Pnma TiB(101) on Pm-3m YB6(111) by ML-r2SCAN+rVV10 (remark: this method failed a lab check) => interfacial work of separation 3.59 J m⁻²
Nb3S4(10-10)/GaAs(111)A, fit 2 by ML-r2SCAN+rVV10 (remark: this method failed a lab check) => interfacial work of separation 1.21 J m⁻²
GaBO3(10-11)/CaF2(110) by ML-r2SCAN+rVV10 (remark: this method failed a lab check) => interfacial work of separation 0.96 J m⁻²
Zn2V2O7(021)/BaSnO3(110) by ML-r2SCAN+rVV10 (remark: this method failed a lab check) => interfacial work of separation 1.65 J m⁻²
Cd(0001)/ZnSnSb2(100) by ML-r2SCAN+rVV10 (remark: this method failed a lab check) => interfacial work of separation 0.67 J m⁻²
Lu(10-10)/ZnPdF6(01-12) by ML-r2SCAN+rVV10 (remark: this method failed a lab check) => interfacial work of separation 6.96 J m⁻²
cubic C(110)/Sr4P2O(001) by ML-r2SCAN+rVV10 (remark: this method failed a lab check) => interfacial work of separation 1.11 J m⁻²
ZnAl2O4(111)/LaCuO3(10-14) by ML-r2SCAN+rVV10 (remark: this method failed a lab check) => interfacial work of separation 2.59 J m⁻²
Fm-3m Al(111) on I-42d SiO2(001) by ML-r2SCAN+rVV10 (remark: this method failed a lab check) => interfacial work of separation 1.54 J m⁻²
Ag(110)/AgScO2(01-12) by ML-r2SCAN+rVV10 (remark: this method failed a lab check) => interfacial work of separation 1.07 J m⁻²
Ge(100)/Rb2HgO2(001) by ML-r2SCAN+rVV10 (remark: this method failed a lab check) => interfacial work of separation 0.35 J m⁻²
Nb3Se4(10-10)/RuSi(110) by ML-r2SCAN+rVV10 (remark: this method failed a lab check) => interfacial work of separation 1.77 J m⁻²